Surrogate-model predictions

crystal & space group & case & theory & migration barrier [eV] \\
\hline
Al2O3 & C2/m & Br migration by the vacancy mechanism, θ-phase, on O's site, paired with a vacancy of O, charge +1 & surrogate r2SCAN & 4.25 \\
ZrO2 & P21/c & C_i diffusion, monoclinic, q = +2 & ML-estimated r2SCAN & 1.31 \\
SiO2 & P3221 & Pt_i diffusion, α-quartz, q = +1 & ML-estimated r2SCAN & 0.58 \\
CdTe & - & diffusion of Cd-site Ta via Cd vacancies, q = +1 & ML-r2SCAN & 1.51 \\
Si2N2O & Cmc21 & Cr_i diffusion, orthorhombic, q = 0 & estimated HSE06 & 0.45 \\
SnO2 & P42/mnm & N migration by the interstitial mechanism, rutile, charge +2 & estimated r2SCAN & 1.07 \\
InP & - & Cu_i diffusion, q = +2 & estimated r2SCAN & 0.76 \\
GeO2 & P3121 & Mn_i diffusion, α-quartz, q = +3 & surrogate r2SCAN & 0.43 \\
GaN & - & Fe_i diffusion, q = 0 & ML-predicted r2SCAN & 0.92 \\
Ge & - & diffusion of Ge-site W via Ge vacancies, q = 0 & ML-estimated r2SCAN & 1.85 \\
ZrN & Fm-3m & diffusion of Zr-site Ge via Zr vacancies, rock-salt & ML-r2SCAN & 3.19 \\
WSe2 & P63/mmc & Ga_i diffusion, bulk 2H, q = +1 & ML-estimated r2SCAN & 1.43 \\
AlN & - & Cd_i diffusion, q = +2 & estimated r2SCAN & 0.94 \\
WS2 & P63/mmc & Pd_i diffusion, bulk 2H, q = +2 & ML-predicted HSE06 & 1.11 \\
SiC & F-43m & Mo_i diffusion, 3C, q = +3 & ML-r2SCAN & 2.59 \\
C & Fd-3m & diffusion of C-site Al via C vacancies, diamond-cubic, q = -1 & surrogate r2SCAN & 7.93 \\
HfO2 & Pca21 & Cr_i diffusion, polar orthorhombic, q = +2 & ML-estimated r2SCAN & 2.72 \\
GaSb & F-43m & Be migration by the interstitial mechanism, zinc-blende, charge +2 & ML-r2SCAN & 0.42 \\
La2O3 & P-3m1 & Pd migration by the interstitial mechanism, hexagonal, charge +1 & ML-HSE06 & 0.79 \\
SnO & P4/nmm & Mg_i diffusion, tetragonal, q = +2 & ML-predicted r2SCAN & 0.67 \\
BN & F-43m & Pd migration by the interstitial mechanism, zinc-blende, charge 0 & ML-predicted HSE06 & 1.02 \\
Cu2O & Pn-3m & W_i diffusion, cuprite, q = +3 & estimated HSE06 & 1.49 \\
CaF2 & Fm-3m & Si_i diffusion, fluorite-type, q = 0 & ML-estimated r2SCAN & 0.87 \\
TiO2 & I41/amd & Cr_i diffusion, anatase, q = +6 & ML-r2SCAN & 1.85 \\